Properties predicted by machine learning for real and hypothetical materials (not first-principles results).

Sn(100)/TiO2-terminated cubic perovskite-structured BaTiO$_3$(001) interface by ML-r²SCAN+rVV10 (remark: this method failed a lab check) -> work of interfacial separation per unit area 0.74 J/m^2
Ti(0001)/zircon-structured HfSiO$_4$(101) interface by ML-r²SCAN+rVV10 (remark: this method failed a lab check) -> work of interfacial separation per unit area 2.33 J/m^2
Pt(111)/Ta-terminated TaN(10$\bar{1}$2) (tungsten carbide type) interface by ML-r²SCAN+rVV10 (remark: this method failed a lab check) -> work of interfacial separation per unit area 5.33 J/m^2
Pb(111)/rutile-structured IrO$_2$(100) interface by ML-r²SCAN+rVV10 (remark: this method failed a lab check) -> work of interfacial separation per unit area 1.92 J/m^2